Output of a DFT surrogate for materials that may not exist (not simulated directly):

| formula | symmetry | method | mean linear thermal expansion at 300 K [ppm/K] |
|---|---|---|---|
| Ru7C | I4cm | ML-r²SCAN | 6.6 |
| Y8Sn5Ge | I-4 | ML-r²SCAN | 11.8 |